Neural-network predictions for possibly hypothetical materials.

## P63/mmc WS2(0001) on Pnma GdGaO3(110)
ML-r2SCAN+rVV10 with HSE06 band edges results
remark: 4f levels left out
valence band offset ΔEv (positive if lower in GdGaO₃): 2.06 eV

## amorphous Ti63Y21Al16 oxide
ML-r2SCAN with HSE06's shift results
remark: a learned potential made the glass; this method failed a lab check
predicted Tauc gap: 4.22 eV

## In₂GaF₅ (C2/c, no. 15), Mg_Ga defect
ML-DD-RSH-CAM results
remark: further charges may be stable
charge-state transition level (0/−1) referenced to the VBM: 1.19 eV

## Ba2NbS4 (I4/mmm), neutral S vacancy, S-rich
ML-r²SCAN results
formation enthalpy: 2.57 eV